Rough figures, taken from calculations and perturbed at random.

Result for Co Σ9(114) GB (structure 2) + 2C_i (sites 1 and 3), approximate r2SCAN (Ansatz, mesh ang: 45) level, segregation energy per defect: -1.07 eV.
For the C–Ga complex (C_{O}–Ga_{i}) in monoclinic Ga2O3 (remark: C_O–Ga_i(+6) may not be converged), approximate HSE06 gives the transition level above valence band (+6/+3) as about 1.85 eV.
System: the Sc-on-Al or Sc-on-In substitutional defect at the interface of In0.5Al0.5As on (001) InP (1.43×10¹⁴ per cm²); functional: approximate HSE06; shift of the band offsets (In0.5Al0.5As less InP): 0.0 eV.
Here the hole barrier from the first layer into the second for an In0.1875Ga0.8125As0.625P0.125Sb0.25/MgSe heterostructure, strained to InP (110) is given by approximate HSE06 + SOC as about 2.13 eV.
Approximate r²SCAN | interstitial Zn (Zn_{i}) diffusion in zircon-type O4SiZr (charge state +2) | migration barrier (along [0 0 1]) | 0.15 eV
The value we adopt for the approximate r2SCAN with HSE06 band edges electron barrier of HfPd3 on 6H-SiC(0001) (remark: this method failed its lab check) is about 1.25 eV.
For the migration barrier (within the (0 0 1) plane) for interstitial Ti (Ti_{i}) diffusion in bulk 2H-Se2W (charge state +1, unpaired electrons: 3), the approximate r²SCAN value is 0.65 eV.
In this work, the binding energy (positive if they attract) (between neutral defects) for the B–P complex (B_{Si}–P_{Si}) in orthorhombic N2OSi2 (No. 36) at the approximate HSE06 level is about 5.28 eV.
Approximate HSE06 puts the migration barrier (in all three dimensions) for Sn migration by the vacancy mechanism in AlAs (F-43m, zinc-blende, on Al's site, paired with a vacancy of Al, charge -2) at 1.58 eV.
